{"formula": "InPd9Au2", "sg": "P4/mmm", "xc": "ML-r2SCAN meta-GGA", "C13 [GPa]": 154}
{"formula": "AlAu8Ti2", "sg": "Immm", "xc": "ML-r2SCAN meta-GGA", "C13 [GPa]": 123}
{"formula": "Mg10ZnSnPd8", "sg": "P4mm", "xc": "ML-r2SCAN meta-GGA", "C13 [GPa]": 74}
{"formula": "Ni4VAl6Mn2Ta18", "sg": "P4/nmm", "xc": "ML-r2SCAN meta-GGA", "C13 [GPa]": 133}
{"formula": "Sc4Ga6Fe4B3Au2", "sg": "C2", "xc": "ML-r2SCAN meta-GGA", "C13 [GPa]": 69}
{"formula": "Cu2MnTe6", "sg": "C2/m", "xc": "ML-r2SCAN+rVV10", "C13 [GPa]": 27}
{"formula": "GaNdBaO4", "sg": "P212121", "xc": "ML-r2SCAN meta-GGA", "C13 [GPa]": 74}
{"formula": "CuPd2Ba2", "sg": "Immm", "xc": "ML-r2SCAN meta-GGA", "C13 [GPa]": 33}